Machine-learning estimates, not calculations

When the orthorhombic vanadium monoboride (001)/orthorhombic Nb₂B₃(010) interface is calculated with estimated r²SCAN+rVV10, the interface separation energy is 4.55 J/m^2.
When the cubic PtAl(100)/cubic NiMnSb(111) interface is calculated with estimated r²SCAN+rVV10, the interface separation energy is 3.03 J/m^2.
We ran estimated r²SCAN+rVV10 on Pnnm Zr2Se(110) on P63mc CdS(11-20) (remark: this method failed a lab check: work of separation) and found that its interface separation energy is 2.16 J/m^2.
When the hexagonal Mo₂GaC(101̄0)/cubic hafnium nitride (100) interface is calculated with estimated r²SCAN+rVV10, the interface separation energy is 3.08 J/m^2.
We ran estimated r²SCAN+rVV10 on the cubic iron(110)/cubic TiW(100) [bcc (100)] interface and found that its interface separation energy is 4.57 J/m^2.
When the cubic zirconium dodecaboride (100)/tetragonal hafnium oxide (001) interface is calculated with estimated r²SCAN+rVV10 (remark: this method failed a lab check: work of separation), the interface separation energy is 2.16 J/m^2.
When Pm-3m TiIr3(100) on R-3c LaAlO3(01-12) is calculated with estimated r²SCAN+rVV10 (remark: this method failed a lab check: work of separation), the interface separation energy is 1.89 J/m^2.
When the cubic zinc aluminate (100)/orthorhombic zinc monoantimonide (100) interface is calculated with estimated r²SCAN+rVV10, the interface separation energy is 1.24 J/m^2.
When P4/mmm SrNb4O6(001) on P63/mmc Ru(0001) is calculated with estimated r²SCAN+rVV10, the interface separation energy is 1.79 J/m^2.
When the monoclinic lutetium niobate (110)/hexagonal beryllium oxide (112̄0) interface is calculated with estimated r²SCAN+rVV10, the interface separation energy is 1.07 J/m^2.
We ran estimated r²SCAN+rVV10 on the tetragonal niobium tetratelluride (111)/cubic beryllium carbide (111) interface (remark: this method failed a lab check: work of separation) and found that its interface separation energy is 0.51 J/m^2.
When Fd-3m HfMo2(110) on R-3m RbLaS2(10-14) is calculated with estimated r²SCAN+rVV10 (remark: this method failed a lab check: work of separation), the interface separation energy is 1.6 J/m^2.
When the titanium disilicide (111) (Fddd)/tetragonal tungsten monoboride (001) interface is calculated with estimated r²SCAN+rVV10, the interface separation energy is 3.17 J/m^2.
We ran estimated r²SCAN+rVV10 on Fm-3m DyH2(110) on P4/mbm Hf3Ge2(110) and found that its interface separation energy is 2.52 J/m^2.
We ran estimated r²SCAN+rVV10 on Pm-3m MgAu(110) on P63mc BeO(11-20) (remark: this method failed a lab check: work of separation) and found that its interface separation energy is 0.58 J/m^2.
When the cubic sodium(110)/indium monoselenide (0001) (P6̄m2) interface is calculated with estimated r²SCAN+rVV10 (remark: this method failed a lab check: work of separation), the interface separation energy is 0.64 J/m^2.
We ran estimated r²SCAN+rVV10 on Fddd RuGa2(001) on Fm-3m TbN(100) and found that its interface separation energy is 1.75 J/m^2.
When I4/mmm NbPd3(001) on P4mm BaTiO3(100) is calculated with estimated r²SCAN+rVV10 (remark: this method failed a lab check: work of separation), the interface separation energy is 2.87 J/m^2.
When I4/m Ba2CaWO6(110) on Fm-3m LiF(100) is calculated with estimated r²SCAN+rVV10, the interface separation energy is 0.62 J/m^2.
We ran estimated r²SCAN+rVV10 on R-3c GaF3(10-14) on P63/mmc BaAgSb(10-10) and found that its interface separation energy is 0.89 J/m^2.
We ran estimated r²SCAN+rVV10 on the ruthenium(0001)/cobalt disilicide (111) (fluorite type) interface (remark: this method has passed no lab check, and failed one on pairs that react) and found that its work of interfacial separation per unit area is 4.6 J/m^2.
We ran estimated r²SCAN+rVV10 on the cubic TiRu(111)/cubic tetrairon nitride (110) interface and found that its interface separation energy is 4.58 J/m^2.
We ran estimated r²SCAN+rVV10 on the hexagonal NdGa₂(101̄2)/tetragonal indium(101) interface and found that its interface separation energy is 1.68 J/m^2.
When the cubic copper(110)/rhombohedral rhodium trifluoride (101̄4) interface is calculated with estimated r²SCAN+rVV10 (remark: this method failed a lab check: work of separation), the interface separation energy is 2.51 J/m^2.
When the hexagonal beryllium(0001)/cubic tantalum nitride (100) interface is calculated with estimated r²SCAN+rVV10, the interface separation energy is 2.63 J/m^2.
When P63/mmc Os(0001) on P63mc BeO(0001)B is calculated with estimated r²SCAN+rVV10 (remark: this method failed a lab check: work of separation), the interface separation energy is 1.77 J/m^2.
When the rhombohedral NaInS₂(101̄4)/tetragonal InGaP₂(112) [zincblende (110)] interface is calculated with estimated r²SCAN+rVV10, the interface separation energy is 0.61 J/m^2.
When the cubic thorium dioxide (111)/tetragonal zinc antimonate (101) interface is calculated with estimated r²SCAN+rVV10, the interface separation energy is 1.09 J/m^2.
When the gallium(010)/V-terminated SrVO₃(001) (cubic perovskite type) interface is calculated with estimated r²SCAN+rVV10 (remark: this method has passed no lab check, and failed one on pairs that react), the work of interfacial separation per unit area is 0.9 J/m^2.
We ran estimated r²SCAN+rVV10 on Pm-3m YMg(110) on Fm-3m YH2(111) and found that its interface separation energy is 1.48 J/m^2.
We ran estimated r²SCAN+rVV10 on the hexagonal gallium(II) sulfide (0001)/rhombohedral boron subphosphide (101̄1) interface and found that its interface separation energy is 1.03 J/m^2.
When the tetragonal Mo₃B₂(201)/cubic MgCu₂(110) interface is calculated with estimated r²SCAN+rVV10, the interface separation energy is 3.46 J/m^2.